Surrogate-model predictions for real and hypothetical materials (not first-principles results)

| crystal | functional | interface energy [J/m²] |
|---|---|---|
| Be5Au/BeTe(001) | ML-r²SCAN | 1.08 |
| ScAs on ZnO(10-10) | ML-r²SCAN | -1.57 |
| ErAu2/GaAs(110) | ML-r²SCAN | 0.47 |
| YCo5/SiGe(110) | ML-r²SCAN | 0.16 |